Sn₃Zn on an a-Al₂O₃ substrate; ML-DFT (r2SCAN) (remark: a learned potential made the glass; this method failed a lab check); effective work function 4.22 eV
crystalline MoW on an a-ZrO₂ substrate; ML-DFT (r2SCAN) (remark: a learned potential made the glass; this method failed a lab check); effective work function 3.98 eV
largely disordered Sc₃Ni on an a-HfSiO₄ substrate; ML-DFT (r2SCAN) (remark: a learned potential made the glass; this method failed a lab check); effective work function 3.69 eV
Pt₃Y on an a-HfO₂ substrate, interfacial oxygen 4.5 nm⁻²; ML-DFT (r2SCAN) (remark: a learned potential made the glass; this method failed a lab check); effective work function 5.05 eV